1. cubic LaP(100) with a cubic Co(111) overlayer: ML-r²SCAN+rVV10 (remark: this method failed a lab check) work of separation (WoS) 2.17 J m-2
2. Fm-3m Ni(110) on P63mc ZnO(10-10), fit 2: ML-r²SCAN+rVV10 (remark: this method failed a lab check) work of separation (WoS) 2.18 J m-2
3. cubic ScN(100) with a cubic PbS(110) overlayer: ML-r²SCAN+rVV10 (remark: this method failed a lab check) work of separation (WoS) 0.61 J m-2
4. tetragonal MgTa2O6(101) with an orthorhombic GeAsSe(001) overlayer: ML-r²SCAN+rVV10 (remark: this method failed a lab check) work of separation (WoS) 0.32 J m-2
5. tetragonal CuAlS2(110) with a cubic PdCu3(100) overlayer: ML-r²SCAN+rVV10 (remark: this method failed a lab check) work of separation (WoS) 1.56 J m-2
6. tetragonal MnPt(101) with a tetragonal Sn(110) overlayer, fit 3: ML-r²SCAN+rVV10 (remark: this method failed a lab check) work of separation (WoS) 2.20 J m-2
7. P-43m Cu3TaSe4(110) on P-4m2 InGaP2(001) [zincblende (100)]: ML-r²SCAN+rVV10 (remark: this method failed a lab check) work of separation (WoS) 0.88 J m-2
8. hexagonal NaO(10-10) with a cubic LiF(100) overlayer: ML-r²SCAN+rVV10 (remark: this method failed a lab check) work of separation (WoS) 0.69 J m-2
9. orthorhombic Ca2Ga2O5(010) with a hexagonal YInO3(11-20) overlayer: ML-r²SCAN+rVV10 (remark: this method failed a lab check) work of separation (WoS) 1.79 J m-2
10. orthorhombic Ba3P4(100) with a cubic AgCl(100) overlayer: ML-r²SCAN+rVV10 (remark: this method failed a lab check) work of separation (WoS) 1.04 J m-2
11. TiO2(100) (P42/mnm) with a trigonal CaI2(0001) overlayer: ML-r²SCAN+rVV10 (remark: this method failed a lab check) work of separation (WoS) 0.17 J m-2
12. P-3m1 CaI2(0001) on P42/mnm SnO2(100), fit 2: ML-r²SCAN+rVV10 (remark: this method failed a lab check) work of separation (WoS) 0.20 J m-2
13. Im-3m K(110) on Fd-3m La2Zr2O7(110): ML-r²SCAN+rVV10 (remark: this method failed a lab check) work of separation (WoS) 0.40 J m-2
14. trigonal SiO2(10-11) with a cubic Ti3AlC(100) overlayer, fit 3: ML-r²SCAN+rVV10 (remark: this method failed a lab check) work of separation (WoS) 2.70 J m-2
15. orthorhombic GeSe(100) with a rhombohedral CaSnO3(10-14) overlayer: ML-r²SCAN+rVV10 (remark: this method failed a lab check) work of separation (WoS) 0.66 J m-2
16. monoclinic SrBi2O4(100) with a TiSi2(111) (Fddd) overlayer: ML-r²SCAN+rVV10 (remark: this method failed a lab check) work of separation (WoS) 0.54 J m-2
17. hexagonal WS2(0001) with a cubic Cu(100) overlayer: ML-r²SCAN+rVV10 (remark: this method failed a lab check) work of separation (WoS) 0.93 J m-2
18. cubic CdS(110) with a cubic CdTe(110) overlayer: ML-r²SCAN+rVV10 (remark: this method failed a lab check) work of separation (WoS) 0.53 J m-2
19. Pnma TiSi(001) on Fm-3m MgO(100): ML-r²SCAN+rVV10 (remark: this method failed a lab check) work of separation (WoS) 0.84 J m-2
20. hexagonal LiO(11-20) with a rhombohedral B6O(0001) overlayer: ML-r²SCAN+rVV10 (remark: this method failed a lab check) work of separation (WoS) 5.13 J m-2
21. cubic CdSe(111)A with a tetragonal FeSn2(110) overlayer, fit 2: ML-r²SCAN+rVV10 (remark: this method failed a lab check) work of separation (WoS) 0.98 J m-2
22. tetragonal Pb2ZrTiO6(110) [perovskite (100)] with a cubic NaI(100) overlayer: ML-r²SCAN+rVV10 (remark: this method failed a lab check) work of separation (WoS) 0.67 J m-2
23. rhombohedral Ba3As2O8(0001) with a cubic RhSi(100) overlayer: ML-r²SCAN+rVV10 (remark: this method failed a lab check) work of separation (WoS) 0.58 J m-2
24. cubic InSb(110) with a cubic TaN(100) overlayer: ML-r²SCAN+rVV10 (remark: this method failed a lab check) work of separation (WoS) 1.13 J m-2